Surrogate-model predictions for materials that may not exist

At the ML-r2SCAN+rVV10 with HSE06 band edges level, the Ta(110)/PbO(001) (litharge type) interface shows a barrier height Φ<sub>Bn</sub> of 0.52 eV.

According to ML-HSE06 hybrid DFT, the thulium scandium aluminum oxide Tm<sub>3</sub>ScAl<sub>4</sub>O<sub>12</sub> (space group P-1) (remark: 4f levels left out) has a predicted band gap of 7.21 eV.